Surrogate-model predictions

At the estimated r2SCAN+rVV10 level, a film of hexagonal YSi<sub>2</sub>(10-11) on tetragonal PrOCl(001) (remark: this method failed a lab check: work of separation) shows a work of separation of 0.3 J/m².
According to estimated r2SCAN+rVV10, a film of cubic Al(111) on rhombohedral B<sub>6</sub>O(0001) (remark: this method failed a lab check: work of separation) has a work of separation of 2.7 J/m².
According to estimated r2SCAN+rVV10, I-42d MgSiAs2(100) on P63/mmc K3Sb(0001) has a work of separation of 1.1 J/m².
According to estimated r2SCAN+rVV10, a film of hexagonal Hf<sub>5</sub>Si<sub>3</sub>(10-10) on rhombohedral TlBiTe<sub>2</sub>(10-14) (remark: this method failed a lab check: work of separation) has a work of separation of 2.3 J/m².
At the estimated r2SCAN+rVV10 level, P63/mmc Ti(0001) on Fm-3m PtSn2(111) shows a work of separation of 2.8 J/m².
At the estimated r2SCAN+rVV10 level, a film of tetragonal SrNb<sub>4</sub>O<sub>6</sub>(001) on cubic ZnAl<sub>2</sub>O<sub>4</sub>(100) (remark: this method failed a lab check: work of separation) shows a work of separation of 2.5 J/m².
At the estimated r2SCAN+rVV10 level, a film of W(110) [Im-3m] on orthorhombic Bi<sub>2</sub>Al<sub>4</sub>O<sub>9</sub>(100) (remark: this method failed a lab check: work of separation) shows a work of separation of 0.5 J/m².
At the estimated r2SCAN+rVV10 level, a film of orthorhombic TiGe<sub>2</sub>(111) on orthorhombic SrCO<sub>3</sub>(001) (remark: this method failed a lab check: work of separation) shows a work of separation of 0.4 J/m².
According to estimated r2SCAN+rVV10, a film of W(110) [Im-3m] on orthorhombic SrSi<sub>6</sub>N<sub>8</sub>(110) (remark: this method failed a lab check: work of separation) has a work of separation of 3.7 J/m².
At the estimated r2SCAN+rVV10 level, Fm-3m HfC(100) on P6/mmm ZrB2(10-11) shows a work of separation of 2.6 J/m².
At the estimated r2SCAN+rVV10 level, a film of cubic Au(111) on monoclinic NbAs<sub>2</sub>(001) shows a work of separation of 2.4 J/m².
At the estimated r2SCAN+rVV10 level, a film of orthorhombic LaRh(001) on orthorhombic HfGeTe<sub>4</sub>(010) (remark: this method failed a lab check: work of separation) shows a work of separation of 1.6 J/m².
According to estimated r2SCAN+rVV10, R-3m CuRhO2(10-14) on Pnma PbCl2(100) has a work of separation of 0.8 J/m².
At the estimated r2SCAN+rVV10 level, Fm-3m PaAs(100) on Pm-3m BaSnO3(100) (remark: this method failed a lab check: work of separation) shows a work of separation of 2.6 J/m².
At the estimated r2SCAN+rVV10 level, Fm-3m Cu(111) on F-43m NiMnSb(111) shows a work of separation of 2.8 J/m².
At the estimated r2SCAN+rVV10 level, a film of cubic YIr<sub>2</sub>(111) on hexagonal WC(10-10) shows a work of separation of 4 J/m².